tetragonal LaGaBi2 intermetallic (space group P4/mmm) was studied in ML-r2SCAN+rVV10, where its plasmonic quality −ε1/ε2 at 633 nm equals 0.68.

orthorhombic CaPtCu2 intermetallic (space group Cmcm) was studied in ML-r²SCAN, where its plasmonic quality −ε1/ε2 at 633 nm equals 0.29.

monoclinic Ca5In6 intermetallic (space group C2/m) was studied in ML-r²SCAN, where its plasmonic quality −ε1/ε2 at 633 nm equals 0.51.

Within ML-r²SCAN, trigonal Ca7GaAl4 intermetallic (space group P-3m1) is found to have a plasmonic quality −ε1/ε2 at 633 nm of 0.42.

Within ML-r²SCAN, tetragonal La2PdAg3Sn4 intermetallic (space group P-4m2) is found to have a plasmonic quality −ε1/ε2 at 633 nm of 0.15.

Al3Si2Ge2Bi3Pd8 (space group Pmm2) was studied in ML-r²SCAN, where its plasmonic quality −ε1/ε2 at 633 nm equals 0.22.

Within ML-r²SCAN, monoclinic calcium indium silicide (Ca2In3Si2) (space group C2/m) is found to have a plasmonic quality −ε1/ε2 at 633 nm of 0.27.

tetragonal zirconium palladium telluride (ZrPd4Te3) (space group I4/mmm) was studied in ML-r²SCAN, where its plasmonic quality −ε1/ε2 at 633 nm equals 0.01.

Within ML-r²SCAN, rhombohedral SrCu2Ga4Al intermetallic (space group R-3m) is found to have a plasmonic quality −ε1/ε2 at 633 nm of 0.23.

Within ML-r²SCAN, monoclinic Hg8Ir2In intermetallic (space group Cm) is found to have a plasmonic quality −ε1/ε2 at 633 nm of 0.14.

Within ML-r²SCAN, tetragonal lanthanum germanide (La5Ge3) (space group I4/mcm) is found to have a plasmonic quality −ε1/ε2 at 633 nm of 0.03.

Within ML-r²SCAN, orthorhombic Mg5CuAu6 intermetallic (space group Immm) is found to have a plasmonic quality −ε1/ε2 at 633 nm of 1.67.

monoclinic scandium zirconium nitride (Sc2Zr2N3) (space group C2/m) was studied in ML-r²SCAN, where its plasmonic quality −ε1/ε2 at 633 nm equals 0.05.

Within ML-r²SCAN, rhombohedral Ca2Pd3Zn intermetallic (space group R-3m) is found to have a plasmonic quality −ε1/ε2 at 633 nm of 0.39.

tetragonal TaSn5Pt2 intermetallic (space group P-4m2) was studied in ML-r²SCAN, where its plasmonic quality −ε1/ε2 at 633 nm equals 0.04.

Nb2MoRu (space group Fm-3m) was studied in ML-r²SCAN, where its plasmonic quality −ε1/ε2 at 633 nm equals 0.04.

Within ML-r2SCAN+rVV10, monoclinic Sr3RhSn3 intermetallic (space group C2/m) is found to have a plasmonic quality −ε1/ε2 at 633 nm of 0.02.

hexagonal tantalum titanium germanide (TaTiGe) (space group P-62m) was studied in ML-r²SCAN, where its plasmonic quality −ε1/ε2 at 633 nm equals 0.11.

triclinic Ag5Zn2Cu2 intermetallic (space group P-1) was studied in ML-r²SCAN, where its plasmonic quality −ε1/ε2 at 633 nm equals 3.56.

orthorhombic Ba2Ni2Cu intermetallic (space group Immm) was studied in ML-r²SCAN, where its plasmonic quality −ε1/ε2 at 633 nm equals 0.05.

Within ML-r²SCAN, SrLa3Co (space group Cmmm) is found to have a plasmonic quality −ε1/ε2 at 633 nm of 0.21.

MgLaNi4Ge2 (space group P-6m2) was studied in ML-r²SCAN, where its plasmonic quality −ε1/ε2 at 633 nm equals 0.19.

tetragonal NiLi3Au4 intermetallic (space group P4/m) was studied in ML-r²SCAN, where its plasmonic quality −ε1/ε2 at 633 nm equals 0.82.

MgOs2 (space group Fd-3m) was studied in ML-r²SCAN, where its plasmonic quality −ε1/ε2 at 633 nm equals 0.17.